# ML estimates (not calculations)

| formula | theory | remark | Schottky barrier height for electrons [eV] |
|---|---|---|---|
| VB on CdTe(110) | ML-r²SCAN with HSE06 band edges | this method failed a lab check | -0.08 |
| PtBi/Si(001) stack | ML-r²SCAN with HSE06 band edges | this method failed a lab check | 0.69 |
| LaIr2 on CdSe(0001) | ML-r²SCAN with HSE06 band edges | this method failed a lab check | -0.56 |
| Hf$_{5}$Ga$_{3}$/GaP(110) stack | ML-r²SCAN with HSE06 band edges | this method failed a lab check | 1.06 |
| TaSi2 on AlGaN2(000-1) | ML-r²SCAN with HSE06 band edges | this method failed a lab check | 0.83 |
| MoPt$_{2}$Si$_{3}$/O-terminated diamond(001) stack | ML-r²SCAN with HSE06 band edges | this method failed a lab check | 2.87 |
| TaPt3 on Si(111), with segregated B | ML-r²SCAN with HSE06 band edges | this method failed a lab check | 0.78 |
| YSb/H-terminated diamond(001) stack | ML-r²SCAN with HSE06 band edges | this method failed a lab check | 3.94 |
| NbAu$_{2}$/6H-SiC(0001) stack | ML-r²SCAN with HSE06 band edges | this method failed a lab check | 1.23 |
| Ta5Si3 on O-terminated diamond(111) | ML-r²SCAN with HSE06 band edges | this method failed a lab check | 3.29 |
| YPt$_{3}$/GaN(0001) stack | ML-r²SCAN with HSE06 band edges | this method failed a lab check | 1.39 |
| PdCoO$_{2}$/Si(001) stack, with interfacial Zr | ML-r²SCAN with HSE06 band edges | this method failed a lab check | 0.28 |
| ZrIr$_{2}$/AlGaAs$_{2}$(001) stack | ML-r²SCAN with HSE06 band edges | this method failed a lab check | 0.72 |
| ScNi$_{2}$/ZnO(10$\bar{1}$0) stack | ML-r²SCAN with HSE06 band edges | this method failed a lab check | -0.27 |
| NiSb/Si(110) stack, with interfacial Ga | ML-r²SCAN with HSE06 band edges | this method failed a lab check | 0.59 |
| ScCu2Ga on F-terminated diamond(001) | ML-r²SCAN with HSE06 band edges | this method failed a lab check | 0.55 |
| Sc$_{5}$Si$_{3}$/3C-SiC(110) stack | ML-r²SCAN with HSE06 band edges | this method failed a lab check | 0.41 |
| La3Sn7 on Si(001), with segregated Li | ML-r²SCAN with HSE06 band edges | this method failed a lab check | 0.26 |
| HfC/Cd$_{2}$SeTe(110) stack | ML-r²SCAN with HSE06 band edges | this method failed a lab check | -0.19 |
| NbGa$_{3}$/InGaP$_{2}$(110) stack | ML-r²SCAN with HSE06 band edges | this method failed a lab check | 0.79 |
| IrGe on InGaAs2(110) | ML-r²SCAN with HSE06 band edges | this method failed a lab check | -0.03 |
| V2C on H-terminated diamond(001) | ML-r²SCAN with HSE06 band edges | this method failed a lab check | 4.78 |
| Rh$_{2}$P/β-Ga$_{2}$O$_{3}$(100) stack | ML-r²SCAN with HSE06 band edges | this method failed a lab check | 0.84 |
| Pd2Ge on GaAs(001) | ML-r²SCAN with HSE06 band edges | this method failed a lab check | 0.75 |